Surrogate-model predictions for known or invented materials:

compound & space group & method & estimated band gap [eV] \\
\hline
YNbSO6 & P42nm & ML-HSE06 hybrid DFT & 3.59 \\
AgNiPtO$_4$ & Imma, orthorhombic & ML-HSE06 hybrid DFT & 0.09 \\
RbNb2PS10 & Pc & ML-HSE06 hybrid DFT & 2.48 \\
Sr$_8$AlFe$_4$BrO$_{13}$ & Pmm2, orthorhombic & ML-HSE06 hybrid DFT & 2.30 \\
Ta$_4$Mn$_2$Ga$_3$N$_3$ & C2/c, monoclinic & ML-HSE06 hybrid DFT & 0.00 \\
C$_{32}$H$_{40}$Cl$_4$N$_2$Hf & P$\bar{1}$, triclinic & ML-HSE06 hybrid DFT & 3.88 \\
CsTaWO$_5$F$_2$ & P1, triclinic & ML-HSE06 hybrid DFT & 4.20 \\
Ba2In2Sb3 & C2/m & ML-HSE06 hybrid DFT & 0.00 \\